Properties predicted by machine learning for real and hypothetical materials:

Calculations on amorphous Co36P36Zr15Ta13 with ML-r2SCAN (remark: a learned potential made the glass; the modulus is about 15% above a fully relaxed glass's) yield a Young's modulus of 173 GPa.
With ML-r2SCAN, we obtain for MgMn3Rh4 in Pmmm a bulk modulus of 166 GPa.
Calculations on amorphous Al54B30Si16 oxide with ML-r2SCAN with HSE06's shift (remark: a learned potential made the glass; this method failed a lab check) yield a predicted Tauc gap of 6.49 eV.
With ML-r2SCAN with HSE06's shift, we obtain for a-Mg0.67Ge0.22Se0.11 (remark: a learned potential made the glass; this method failed a lab check) a predicted Tauc gap of 1.76 eV.
With ML-r2SCAN, we obtain for the (110) surface plane of cubic Cu4VZr in No. 216 a work function of 4.30 eV.
Calculations on tetragonal In5Sc4La in No. 123 with ML-r2SCAN yield a bulk modulus of 65 GPa.
Calculations on orthorhombic NbRb3S4 in No. 25 with ML-r2SCAN, without spin-orbit coupling, over all directions yield an electron effective mass of 1.84 electron masses.
Calculations on CuAu (101)/LaOBr (001) with ML-r2SCAN+rVV10 with HSE06 band edges yield an electron barrier of 1.77 eV.
Calculations on Sc4Rh6C2O3 in Fmm2 with ML-PBEsol yield a predicted band gap of 0.00 eV.
Calculations on a neutral vacancy on the Ge sublattice (V(Ge)) in orthorhombic GeNb2O5 in No. 47 (germanium chemical potential at its upper limit) with ML-r2SCAN yield a formation energy of -0.27 eV.
With ML-r2SCAN+rVV10, we obtain for amorphous Ge11As15S38Se36 (remark: a learned potential made the glass) a formation energy of -0.08 eV/atom.
With ML-r2SCAN with HSE06 band edges, we obtain for RhSb on AlP (001) (remark: this method failed a lab check) an electron barrier of 0.85 eV.
Calculations on monoclinic CsAlSe2O6 in No. 12 with ML-r2SCAN yield a formation energy of -1.71 eV per atom.
Calculations on monoclinic ZnScNa2F11 in No. 15 (for T = 300 K) with ML-r2SCAN yield an isotopically pure lattice thermal conductivity of 1.16 W/(m K).
With ML-r2SCAN, we obtain for orthorhombic Pt5ZnY6 in No. 65 a plasma frequency of 5.12 eV.
With ML-r2SCAN, we obtain for trigonal Ga2Ni2Ge in No. 156 a shear modulus of 60 GPa.
With ML-r2SCAN, we obtain for hexagonal Al3Sc10Sb3 in No. 189 a predicted band gap of 0.00 eV.
With ML-HSE06, we obtain for orthorhombic ZnMgSi in No. 62 a predicted band gap of 0.00 eV.
With ML-HSE06, we obtain for Fe4GaP12 in Im-3 a predicted band gap of 0.00 eV.
With ML-r2SCAN, we obtain for hexagonal NbRbSe2 in No. 187 a bulk modulus of 63 GPa.
Calculations on orthorhombic LaYO3 (110) deposited on tetragonal La2Pd2O5 (100) with ML-r2SCAN+rVV10 with HSE06 band edges yield a valence offset (film less substrate) of -0.67 eV.
With ML-r2SCAN, we obtain for the Hf3Au/a-HfO2 interface (remark: a learned potential made the glass) a unrelaxed work of separation of 3.59 J/m².
With ML-r2SCAN, we obtain for tetragonal RhMoNb6 in No. 139 a formation energy of -0.16 eV per atom.
Calculations on the crystalline HfAuC2/a-HfSiO4 interface with ML-r2SCAN (remark: a learned potential made the glass; this method failed a lab check) yield an effective work function of 4.49 eV.
Calculations on amorphous zirconium aluminum oxynitride (Zr0.89Al0.11O0.835N0.74) with ML-r2SCAN with HSE06's shift (remark: a learned potential made the glass; this method failed a lab check) yield a predicted Tauc gap of 3.10 eV.
Calculations on a-Al0.52Y0.25Ti0.23O1.61 with ML-HSE06 (remark: a learned potential made the glass) yield a predicted gap with tail states of 4.61 eV.
Calculations on the (105) surface of Sn2GdO3 in Immm with ML-r2SCAN+rVV10 yield a work function of 3.83 eV.
Calculations on a-Lu0.5In0.26Se0.18Ge0.06 with ML-r2SCAN+rVV10 (remark: a learned potential made the glass) yield a Young's modulus of 64 GPa.
With ML-r2SCAN+rVV10, we obtain for a-La0.79Ti0.12W0.09O1.7 (remark: a learned potential made the glass) a Young's modulus of 80 GPa.
Calculations on monoclinic Mo4BiCs5O16 in No. 15 with ML-r2SCAN yield an electron effective mass of 6.3 electron masses.
Calculations on orthorhombic BiLa2Fr3Se6 in No. 41 with ML-r2SCAN yield a mean lattice thermal conductivity with one isotope of each element at 300 K by the Boltzmann equation in r2SCAN of 0.59 W/(m K).
Calculations on tetragonal Ir3Ti2Li in No. 123 with ML-r2SCAN yield a plasma frequency of 2.78 eV.